Rough figures, taken from calculations and perturbed at random.

Q: What is the approximate DFT-HSE06 binding energy (positive if they attract) (between neutral defects) for an aluminum–silicon defect pair (Al_Hf–Si_Hf) in HfZrO4 (Pc, an ordered alloy)? A: 0.97 eV.
Next is interstitial As in the amorphous film of an a-Ti0.50Si0.50/Si contact (site 2, 3 Ti and 7 Si neighbors, wide sample 2), where approximate r2SCAN (VASP, relaxed) puts the segregation energy from the bulk at -1.1 eV.
When a zinc–zinc defect pair (Zn_Sn–Zn_Sn) in rutile SnO2 (remark: the host may rearrange around Zn_Sn–Zn_Sn(-2)) is treated with approximate DFT-r2SCAN, the binding energy (positive if they attract) (Zn_Sn(-1) + Zn_Sn(-1) → Zn_Sn–Zn_Sn(-2)) is 0.2 eV.
The predicted energy relative to the main interface site (in place of In, in the second atomic layer of In0.25Ga0.75As) for iron substituted for gallium or indium at the interface between In0.25Ga0.75As and the GaAs(001) substrate (1.56×10¹⁴ per cm²), using approximate DFT-r2SCAN, is 0.2 eV.
At the approximate LDA (Quantum ESPRESSO, on a learned potential's structure) level, the segregation energy per defect for a Σ5(310) grain boundary in Mo with O at interstitial site 1, C at interstitial site 3 and substitutional C at the tight site is about -1.60 eV.
The predicted binding energy (positive if they attract) (between neutral defects) for a fluorine–hydrogen defect pair (F_i–H_i) in low quartz (SiO2) (remark: F_i can rearrange into a lower defect), using approximate DFT-HSE06, is 6.00 eV.
Entry for the Ga0.3125Al0.6875As–Ga0.9375In0.0625As heterointerface on a (001) GaAs substrate: approximate HSE06 + SOC electron barrier from the first layer into the second = -0.37 eV.
At the approximate DFT-r2SCAN level, the migration barrier (within the (0 0 1) plane) for hydrogen diffusing interstitially in wurtzite AlN (singly positive) is 0.44 eV.
Density functional theory with approximate DFT-r2SCAN puts the upper bound on the migration barrier (in all three dimensions) for copper diffusing interstitially in rutile GeO2 (doubly positive, unpaired electrons: 1) at 2.5 eV.
In approximate DFT-HSE06, the binding energy (positive if they attract) (Fermi level at the conduction band's bottom) associated with a chlorine–chlorine defect pair (Cl_O–Cl_O) in wurtzite ZnO is -0.49 eV.
The approximate DFT-HSE06 result for the metastable transition level below conduction band (0/-1) of a nitrogen–silicon defect pair (N_O–Si_Al) in alpha-Al2O3 (R-3c) is 0.1 eV.
